## CdBe$_{4}$Te$_{5}$ in I-4m2, neutral Te monovacancy, Te-rich chemical potentials
ML-r2SCAN+rVV10 results
energy of formation: 2.41 eV

## HoCuO$_{2}$ in P2$_{1}$/c, neutral O monovacancy, O-rich chemical potentials
ML-r²SCAN results
energy of formation: 4.92 eV

## GaLaO$_{3}$ in P3$_{1}$21, neutral O monovacancy, O-rich chemical potentials
ML-HSE06 results
energy of formation: 4.58 eV

## MgGaW$_{3}$N$_{5}$ in P4/nmm, neutral N monovacancy, N-rich chemical potentials
ML-r²SCAN results
energy of formation: 1.47 eV

## 10M martensite Ni$_{2}$MnGa in C2/m, neutral Ga monovacancy, Ga-rich chemical potentials
ML-r²SCAN results
energy of formation: 2.16 eV

## Ca$_{2}$Ti$_{3}$O$_{8}$ in P6$_{3}$mc, neutral Ti monovacancy, Ti-rich chemical potentials
ML-r²SCAN results
energy of formation: 12.67 eV

## Li$_{2}$YSbS$_{4}$ in Imma, neutral Sb monovacancy, Sb-rich chemical potentials
ML-r²SCAN results
energy of formation: 2.21 eV

## TlPbCuGeO$_{4}$ in P2$_{1}$/c, neutral O monovacancy, O-rich chemical potentials
ML-r²SCAN results
energy of formation: 3.03 eV

## Na$_{4}$LiHfPdF$_{12}$ in Ima2, neutral F monovacancy, F-rich chemical potentials
ML-r²SCAN results
energy of formation: 2.77 eV

## Ba$_{2}$Cu$_{2}$Ca$_{2}$S$_{5}$ in C2/m, neutral S monovacancy, S-rich chemical potentials
ML-r²SCAN results
energy of formation: 3.99 eV

## Ba3CdZnAs2S2 in R-3m, neutral S vacancy, S-rich
ML-r2SCAN+rVV10 results
energy of formation: 5.14 eV

## Mg$_{3}$Ta$_{2}$FeAsO$_{12}$ in R3, neutral O monovacancy, O-rich chemical potentials
ML-LDA results
energy of formation: 3.71 eV